At the ML-r2SCAN+rVV10 level, the (212) surface of Ag2FeAsSe4 [Pmn21] (from the bulk band edges) shows an ionization potential of 5.44 eV.

According to ML-r2SCAN+rVV10 with HSE06 band edges, cubic GeTe(100)/BaWO4(101) has a valence offset (film less substrate) of 3.36 eV.

At the ML-DFT-HSE06 level, substitutional magnesium on the yttrium site in Y2O3 [P-3m1, trigonal] (remark: further charges may be stable) shows a transition level above valence band (0/-1) of 0.67 eV.

At the ML-r2SCAN+rVV10 with HSE06 band edges level, the MoB2(10-14)/trigonal GeO2(10-11) interface (remark: this method failed a lab check) shows an electron barrier of 0.89 eV.

According to ML-DFT-r2SCAN, Al4Ga2SbAs5 [Imm2, orthorhombic] has an electron effective mass of 0.233 m_e.

According to ML-DFT-r2SCAN, Sr2GaSbO6 [Fm-3m, cubic] (remark: without LO-TO splitting) has a highest zone-center phonon of 807 cm-1.

According to an ML model of the study of a defect (r2SCAN, against HSE06's band edges, with one trapped carrier's self-interaction removed), Nb on Ge's site in GeN2 [Pa-3] (remark: further charges may be stable) has a defect's formation energy in mid-gap, under the growth that favours it of 1.97 eV.

According to ML-r2SCAN+rVV10 with HSE06 band edges, LiBr(100)/ZnGa2S4(100) has a valence offset (film less substrate) of 0.99 eV.